Estimates for ideal, clean interfaces

We ran surrogate r²SCAN+rVV10 on cubic ruthenium disulfide (100) with a cubic cobalt(II,III) oxide (100) overlayer and found that its work of separation is 2.06 J/m².
We ran surrogate r²SCAN+rVV10 on tetragonal yttrium disilicide (103) with an orthorhombic Fe3Al2Si4(001) overlayer and found that its work of separation is 2.76 J/m².
When hexagonal LaCu2(10-11) with a face-centered cubic aluminum(111) overlayer is calculated with surrogate r²SCAN+rVV10, the work of separation is 2.23 J/m².
When titanium dioxide (110) (P42/mnm) with a 3C-Ag(100) overlayer is calculated with surrogate r²SCAN+rVV10 (remark: this method failed a lab check: work of separation), the work of separation is 0.82 J/m².
When Pnma Ir2Si(001) on Fd-3m LaNi2(100) is calculated with surrogate r²SCAN+rVV10, the work of separation is 3.51 J/m².
When matlockite-type barium hydride chloride (101) with a hexagonal tungsten mononitride (10-10) overlayer is calculated with surrogate r²SCAN+rVV10 (remark: this method failed a lab check: work of separation), the work of separation is 0.62 J/m².
When orthorhombic LaRh(001) with a hexagonal cobalt(0001) overlayer is calculated with surrogate r²SCAN+rVV10, the work of separation is 2.74 J/m².
We ran surrogate r²SCAN+rVV10 on hexagonal Y5Ge3(10-10) with a hexagonal carbon(0001) overlayer and found that its work of separation is 0.98 J/m².